Q: What does ML-r²SCAN+U and HSE06 give for Rb4Hf3Fe9Te18 (Cm)?
A: The maximum e31,f of a clamped film is 0.162 C/m2.

Task: estimate the ML-r²SCAN result for Li4Y4Ti8AgAu3 (#146).
Answer: bare intraband plasma frequency ħω_p 1.48 eV

Task: estimate the ML-r²SCAN result for La4Pt2Bi5 intermetallic (#10).
Answer: absorption cross section per unit volume of a small sphere in water from 700 to 1350 nm 5.81 μm²/μm³

Task: estimate the ML-r²SCAN result for Si3P4 (P-43m).
Answer: valence-band Fröhlich constant 0.127

Q: What does ML-r²SCAN give for Y6CoSn2 (P-62m)?
A: The rms Fermi velocity ⟨v_F²⟩^(1/2) is 2.95 ×10⁵ m/s.

Task: estimate the ML-r²SCAN+rVV10 shifted to the HSE06 gap result for Li2P4Pt3O13 (#15).
Answer: 589 nm birefringence 0.125

Q: What does ML-r²SCAN give for Ti2V2GeSi (P4mm)?
A: The volume dependence of the magnetic moment, ∂ln m/∂ln V is 7.71.

Task: estimate the ML-r²SCAN+rVV10 result for Ba2AsSnN (#11).
Answer: 550 nm reflectance 34.2 %

Task: estimate the ML-r²SCAN result for La6Ir intermetallic (#148).
Answer: largest local moment 0.083 μ_B

Task: estimate the ML-r²SCAN + spin-orbit coupling result for K3HI2 (P-3m1).
Answer: spin-orbit-induced spin splitting in the valence band 0.00 meV

Q: What does ML-r²SCAN give for the europium gadolinium beryllium oxide EuGd2BeO5 (#14)?
A: The Young's modulus (Y) is 194 GPa.

Q: What does ML-r²SCAN give for Ge3Au2In (#26)?
A: The imaginary permittivity ε″ at 633 nm is 28.1.

Q: What does ML-r²SCAN give for Ca2Au4Ga3 (Cmce)?
A: The E_coh is 3.55 eV per atom.

Q: What does ML-r²SCAN give for Y13Zn2 intermetallic (#2)?
A: The E_coh is 3.83 eV per atom.

Task: estimate the ML-r²SCAN+rVV10 result for TiNbCu3SN3 (#51).
Answer: atomisation energy per atom including spin-orbit effects 5.38 eV per atom

Q: What does ML-r²SCAN give for Ru2Ni6V3AlSi4 (#216)?
A: The Young's modulus (Y) is 217 GPa.

Q: What does ML-r²SCAN+rVV10 give for Na2CoS3 (Pca21)?
A: The energy offset ΔE to the next same-spin valence band is 0.004 eV.

Task: estimate the ML-r²SCAN result for MgMn2S4 (P2/c).
Answer: single-crystal elastic constant C44 32.3 GPa

Task: estimate the ML-r²SCAN with HSE06 band edges result for a film of PtGe2 on AlGaN2(10-10) (remark: this method failed a lab check).
Answer: Schottky barrier height for holes 2.29 eV

Task: estimate the ML-r²SCAN+rVV10 result for the potassium gold sulfide K3AuS (#221).
Answer: estimated minimum direct band gap with spin-orbit coupling 1.55 eV

Task: estimate the ML-r²SCAN+U and HSE06 result for the potassium manganese oxide K5MnO4 (#31).
Answer: maximum piezoelectric energy-harvesting figure of merit (FOM) 0.92 GPa

Q: What does ML-r²SCAN give for AlIn2AgRu7 intermetallic (#71)?
A: The mean interband ε″ (800–2500 nm) is 56.2.

Task: estimate the ML-r²SCAN result for LaMg12 intermetallic (#139).
Answer: L* 91.2

Task: estimate the ML-r²SCAN result for Mg5RhAl6 (Immm).
Answer: absorptive part of the interband relative permittivity at 1.5 eV 34.8